Surrogate-model predictions

formula  method  remark  ideal work of separation [J/m2]
Pnma LaGaO3(001) on I-42d MgGeP2(110)  surrogate r2SCAN+rVV10  -  1.65
Al3Sc(111)–GeO2(0001) (quartz type) interface  surrogate r2SCAN+rVV10  this method failed a lab check: a work of adhesion's change between two substrates  0.58
cubic Nb3Sn(100)/hexagonal Zr2InN(0001) junction  surrogate r2SCAN+rVV10  -  3.6
Cd(0001)–Sn-ended orthorhombic perovskite-type SrSnO3(010) interface  surrogate r2SCAN+rVV10  this method failed a lab check: a work of adhesion's change between two substrates  1.06
hexagonal Ti5Si3(10-11)/hexagonal HfB2(10-11) junction  surrogate r2SCAN+rVV10  -  3.68
CuPd(110) on C-ended WC(0001) (tungsten carbide structure)  surrogate r2SCAN+rVV10  this method has passed no lab check, and failed one on pairs that react  4.38
tetragonal Ba2ZrO4(001)/orthorhombic BaCu2Se2(100) junction  surrogate r2SCAN+rVV10  -  1.24
cubic HfW2(110)/cubic Cr(110) junction  surrogate r2SCAN+rVV10  -  4.6
cubic Fe(110)/tetragonal Ti4O5(001) junction  surrogate r2SCAN+rVV10  -  3.35
Im-3m Fe(110) on Cmcm NbB(111)  surrogate r2SCAN+rVV10  -  4.72
C2/m TaSb2(20-1) on P-6m2 NbN(10-11)  surrogate r2SCAN+rVV10  -  2.56
R-3m NiBr2(0001) on P-4m2 CdZnTe2(001) [zincblende (100)]  surrogate r2SCAN+rVV10  -  0.23
tetragonal PbTiO3(100)/cubic Rb2S(110) junction  surrogate r2SCAN+rVV10  -  0.97
tetragonal V3B2(100)/tetragonal BaNb4O6(001) junction  surrogate r2SCAN+rVV10  -  2.96
Ama2 Sr2SnS4(100) on P2/c InTaO4(110)  surrogate r2SCAN+rVV10  -  1
Ru(0001)–fluorite-type BaF2(110) interface  surrogate r2SCAN+rVV10  this method failed a lab check: a work of adhesion's change between two substrates  0.5
orthorhombic Ir3Si4(100)/monoclinic Ba2Bi2O5(100) junction  surrogate r2SCAN+rVV10  this method failed a lab check: work of separation  1.64
tetragonal TaMoN(001)/cubic CeO2(110) junction  surrogate r2SCAN+rVV10  this method failed a lab check: work of separation  1.86
I41md NbP(103) on P4/mmm TiAl(001)  surrogate r2SCAN+rVV10  -  4.7
tetragonal Mo2N(101)/rhombohedral BaTiF6(11-20) junction  surrogate r2SCAN+rVV10  this method failed a lab check: work of separation  0.98
orthorhombic Zr2Se(010)/trigonal Ge2As2Te5(0001) junction  surrogate r2SCAN+rVV10  this method failed a lab check: work of separation  1.83
P4/nmm TaMoN(001) on Pa-3 MgTe2(100)  surrogate r2SCAN+rVV10  this method failed a lab check: work of separation  0.89
hexagonal NdGa2(10-12)/cubic Ca(110) junction  surrogate r2SCAN+rVV10  -  1.76
Fm-3m Co2FeAl(111) on P63/mmc Ta2GaC(0001)  surrogate r2SCAN+rVV10  -  4.83